{"compound": "rhombohedral ordered Ca2Br0.5Cl1.5O", "space_group": "R-3m", "system": "absolute temperature 300 K", "method": "ML-r2SCAN", "isotopically pure lattice thermal conductivity [W/(m K)]": 3.5}
{"compound": "NaI", "space_group": "C2/m", "system": "temperature: 300", "method": "ML-r²SCAN+rVV10", "mean lattice thermal conductivity with one isotope of each element at 300 K by the Boltzmann equation in r2SCAN [W/(m K)]": 0.90}
{"compound": "orthorhombic Li2Rb2K2TeO6", "space_group": "C222", "system": "absolute temperature 300 K", "method": "ML-r2SCAN", "isotopically pure lattice thermal conductivity [W/(m K)]": 1.31}
{"compound": "monoclinic Hf3NaBa7H27", "space_group": "P21/c", "system": "absolute temperature 300 K", "method": "ML-r2SCAN", "isotopically pure lattice thermal conductivity [W/(m K)]": 2.18}
{"compound": "Al2Si7As2", "space_group": "P6/m", "system": "temperature: 300", "method": "ML-r2SCAN", "mean lattice thermal conductivity with one isotope of each element at 300 K by the Boltzmann equation in r2SCAN [W/(m K)]": 30.5}
{"compound": "SrMn(AsO4)2", "space_group": "P4/mcc", "system": "at 300 K", "method": "ML-r²SCAN+U", "isotopically pure lattice thermal conductivity [W/(m K)]": 3.8}
{"compound": "monoclinic SnSc2Te4", "space_group": "C2/m", "system": "absolute temperature 300 K", "method": "ML-r²SCAN+rVV10", "isotopically pure lattice thermal conductivity [W/(m K)]": 1.33}
{"compound": "trigonal ordered BeSe0.25S0.75", "space_group": "P3221", "system": "temperature: 300", "method": "ML-r²SCAN+rVV10", "mean lattice thermal conductivity with one isotope of each element at 300 K by the Boltzmann equation in r2SCAN [W/(m K)]": 42}